Estimates, from a fitted model

Columns: ML-estimated elastic modulus [GPa]; ML-estimated highest phonon frequency [THz]; ML-estimated shear modulus [GPa]; ML-estimated energy of formation [eV per atom]
Ru2Te: 139, 7.8, 51, -0.12
CaGa2Ge2: 91, 7.5, 39.0, -0.39
Hf3SnPdC3: 213, 21, 83, -0.81
V0.8Nb0.2: 106, 9.4, 40.0, -0.07
Rb0.02Ag0.98CO2: 46.2, 51, 17.7, -0.89
MgZrS3: 89, 11, 35.0, -1.76
TiZnNi2B0.2Sb1.8: 135, 12, 52, -0.48
Ti2Nb3C4N: 484, 21, 201, -1.00